Surrogate-model predictions

Within estimated r2SCAN+rVV10, YP(100) [Fm-3m] on top of InSb(100) [F-43m] (remark: this method failed a lab check: work of separation) is found to have a work of interfacial separation of 0.7 J/m2.
Within estimated r2SCAN+rVV10, ThS2(001) [Pnma] on top of ThSe2(001) [Pnma] is found to have a work of interfacial separation of 1.9 J/m2.
Pm-3n Mo3Si(111) on R3m InSe(0001) was studied in estimated r2SCAN+rVV10 (remark: this method failed a lab check: work of separation), where its work of interfacial separation equals 1.9 J/m2.
Within estimated r2SCAN+rVV10, W(110) on TaB(101) (CrB structure) (remark: this method has passed no lab check, and failed one on pairs that react) is found to have a work of separation (WoS) of 4.8 J/m2.
TiSe2(0001) [P-3m1] on top of Ir2Si(001) [Pnma] was studied in estimated r2SCAN+rVV10, where its work of interfacial separation equals 1 J/m2.
P6/mmm HfB2(11-20) on P63/mmc Be(10-11) was studied in estimated r2SCAN+rVV10, where its work of interfacial separation equals 3.8 J/m2.
Within estimated r2SCAN+rVV10, Fm-3m LaMg3(100) on Fd-3m YPt2(110) is found to have a work of interfacial separation of 3 J/m2.
Within estimated r2SCAN+rVV10, Rh(100) [Fm-3m] on top of LaGaO3(100) [Pnma] (remark: this method failed a lab check: work of separation) is found to have a work of interfacial separation of 1.8 J/m2.
LaGa2(0001) [P6/mmm] on top of GdScO3(110) [Pnma] was studied in estimated r2SCAN+rVV10 (remark: this method failed a lab check: work of separation), where its work of interfacial separation equals 1.6 J/m2.
Within estimated r2SCAN+rVV10, As(0001) [R-3m] on top of Cu2SnTe3(101) [Imm2] is found to have a work of interfacial separation of 0.5 J/m2.
Pt(111) [Fm-3m] on top of LaZn(110) [Pm-3m] was studied in estimated r2SCAN+rVV10, where its work of interfacial separation equals 4.2 J/m2.
P63/mmc Ru2B3(10-12) on I-42d ZnSnAs2(101) was studied in estimated r2SCAN+rVV10 (remark: this method failed a lab check: work of separation), where its work of interfacial separation equals 2 J/m2.
Within estimated r2SCAN+rVV10, Ti3Al(0001) [P6_3/mmc] on top of SrTl(110) [Pm-3m] is found to have a work of interfacial separation of 2.1 J/m2.
Within estimated r2SCAN+rVV10, PdCoO2(01-15) [R-3m] on top of HfSiO4(101) [I4_1/amd] (remark: this method failed a lab check: work of separation) is found to have a work of interfacial separation of 1.4 J/m2.
ScRh3(111) [Pm-3m] on top of Rb2O(111) [Fm-3m] was studied in estimated r2SCAN+rVV10 (remark: this method failed a lab check: work of separation), where its work of interfacial separation equals 0.6 J/m2.
Pd3S(111) [Cmcm] on top of LiPd(0001) [P-6m2] was studied in estimated r2SCAN+rVV10, where its work of interfacial separation equals 2.7 J/m2.